Surrogate-model predictions

## BN (F-43m), nearest-neighbour configuration of one Ga atom in place of a host B atom and the Ga_N substitutional defect
ML-estimated HSE06 results
binding energy associated with Ga_B(0) + Ga_N(+2) → Ga_B–Ga_N(+2): 1.06 eV

## Si2N2O (Cmc21), nearest-neighbor pair of tungsten on the silicon site and molybdenum substituting for silicon
surrogate HSE06 results
binding energy associated with Mo_Si(0) + W_Si(0) → Mo_Si–W_Si(0): 0.51 eV